# Neural-network predictions for real and hypothetical materials

We ran ML-r²SCAN+rVV10 on P6_3/mmc Er (0001) on a P6_3/mmc MoSe2 (0001) substrate (remark: this method failed a lab check) and found that its work of separation is 1.51 J/m².
We ran ML-r²SCAN+rVV10 on P63/mmc Mg(0001) on Fm-3m K2PtCl6(111) (remark: this method failed a lab check) and found that its work of separation is 1.17 J/m².
When Fm-3m PbS (110) on a Pm-3m ScAl3 (100) substrate is calculated with ML-r²SCAN+rVV10 (remark: this method failed a lab check), the work of separation is 1.44 J/m².
When P4/mmm NbIr (100) on a F-43m SiC (110) substrate is calculated with ML-r²SCAN+rVV10 (remark: this method failed a lab check), the work of separation is 4.18 J/m².